amorphous Pr0.5Sc0.5O1.29N0.14 in contact with InGaAs2
functional: ML-r2SCAN with hybrid band edges
remark: a learned potential made the glass; this method failed a lab check; 4f levels left out
electron barrier: 2.5 eV